(001)-oriented LaCuI2 surface (Pm, #6) by ML-r2SCAN+rVV10 → valence band maximum below the vacuum level 4.7 eV
(100)-oriented GaSb surface (F-43m, #216) by ML-r2SCAN meta-GGA → valence band maximum below the vacuum level 4.6 eV
(110)-oriented MgNdAlO4 surface (I4mm, #107) by ML-r2SCAN+U (remark: 4f levels left out) → valence band maximum below the vacuum level 6.4 eV
(110)-oriented CdGeAs2 surface (I-42d, #122) by ML-r2SCAN meta-GGA → valence band maximum below the vacuum level 5.2 eV